Estimated by a model fitted to DFT

{"formula": "wurtzite GaN", "sg": "P63mc", "case": "1NN complex of Se at a site normally held by N with Mg at a site normally held by Ga", "xc": "ML-predicted HSE06", "binding energy (positive if they attract) (Fermi level at mid-gap) [eV]": 0.62}
{"formula": "o-HfO2", "sg": "Pca21", "case": "Lu on Hf's site next to interstitial Fe", "xc": "ML-estimated HSE06", "remark": "shallow levels aren't counted", "depth of the +1/0 level below the CBM [eV]": 3.24}
{"formula": "zinc-blende ZnS", "sg": "F-43m", "case": "Re on Zn's site next to interstitial Be", "xc": "estimated HSE06", "remark": "shallow levels aren't counted", "ε(+2/+1) above the valence band maximum [eV]": 1.88}
{"formula": "beta-Ga2O3", "case": "first-neighbour pair formed by the Ca_Ga substitutional defect and Mn substituting for Ga", "xc": "estimated HSE06", "neutral complex dissociation energy [eV]": 1.56}
{"formula": "hexagonal La2O3", "case": "complex of As on the La site and a Na interstitial", "xc": "estimated HSE06", "remark": "shallow levels aren't counted", "ε(+1/-1) − E_V [eV]": 3.59}
{"formula": "CuAu-type InGaAs2", "case": "nearest-neighbour pair of the H_i defect and one O atom in an interstitial position, an ordered alloy", "xc": "ML-estimated HSE06", "binding energy with pair and constituents neutral [eV]": 0.37}
{"formula": "cuprite (Cu2O)", "case": "substitutional manganese on the copper sublattice beside arsenic replacing a copper atom", "xc": "estimated HSE06", "remark": "shallow levels aren't counted", "ε(+1/0) above the valence band maximum [eV]": 1.48}
{"formula": "InGaZnO4", "sg": "P2/m", "case": "one Cd atom in place of a host In atom immediately neighbouring the Li-on-Ga substitution, an ordered alloy", "xc": "surrogate HSE06", "remark": "shallow levels aren't counted", "-2/-3 level relative to the VBM [eV]": 1.66}
{"formula": "4H-SiC", "sg": "P63mc", "case": "substitutional Pt on the Si site and the Ti_Si substitutional defect side by side", "xc": "surrogate HSE06", "remark": "shallow levels aren't counted", "transition level above valence band (-1/-2) [eV]": 2.48}
{"formula": "β-Si3N4", "case": "C on Si's site next to Re on Si's site", "xc": "surrogate HSE06", "remark": "shallow levels aren't counted", "E(+1/0) − E_VBM [eV]": 2.69}
{"formula": "monoclinic ZrO2", "case": "nearest-neighbor pair of a Na atom at an interstitial site and a Cu atom at an interstitial site", "xc": "ML-HSE06", "complex binding energy, Cu_i(+1) + Na_i(+1) → Cu_i–Na_i(+2) [eV]": 0.04}
{"formula": "θ-Al2O3", "case": "Mn_Al substitutional defect with one C atom in place of a host Al atom as its nearest neighbour", "xc": "ML-HSE06", "remark": "shallow levels aren't counted", "-2/-3 thermodynamic level (from VBM) [eV]": 6.36}
{"formula": "quartz-type GeO2", "case": "Lu at a site normally held by Ge and Ti occupying one Ge site on neighbouring sites", "xc": "ML-predicted HSE06", "remark": "shallow levels aren't counted", "location of ε(0/-1) above the valence band edge [eV]": 2.02}
{"formula": "rock-salt MgO", "case": "nearest-neighbour configuration of the Al_Mg substitutional defect and one Mn atom in an interstitial position", "xc": "estimated HSE06", "binding energy (attraction positive) for Al_Mg(+1) + Mn_i(+2) → Al_Mg–Mn_i(+3) [eV]": -0.64}
{"formula": "2H-MoS2", "sg": "P63/mmc", "case": "Y on Mo's site next to a vacancy of S", "xc": "estimated HSE06", "binding energy of the pair in charge state -1 [eV]": 0.53}
{"formula": "wurtzite BeO", "case": "S(O) diffusing via V(O) [+2]", "xc": "surrogate r2SCAN", "migration barrier [eV]": 2.59}